- NiMnF6 in R-3, at 300 K: ML-r²SCAN+U isotopically pure lattice thermal conductivity 10.0 W/m-K
- Al0.5625Ga0.4375As/AlAs on InP(110): ML-HSE06+SOC (remark: this method failed a lab check) band offset CBM(AlAs) − CBM(Al0.5625Ga0.4375As) 0.13 eV
- triclinic lanthanum indate in P-1, (111) facet: ML-r²SCAN+U E_vac − E_VBM 5.78 eV
- BaNi2O2Cl2 in Pbcn, (110) surface, from the bulk band edges: ML-r2SCAN E_vac − E_VBM 5.68 eV
- stack of two Sb2S2Se monolayers: ML-r²SCAN+rVV10 (remark: this method failed a lab check) separation energy per unit area 0.297 J/m^2
- NASICON Ti2(PO4)3: ML-r2SCAN bulk modulus 96 GPa
- tetragonal K2ScSi4O10Cl in I4/m, at 300 K: ML-r2SCAN isotopically pure lattice thermal conductivity 1.59 W/m-K
- orthorhombic La2PdCu in Pmma: ML-r2SCAN formation energy from the elements -0.47 eV per atom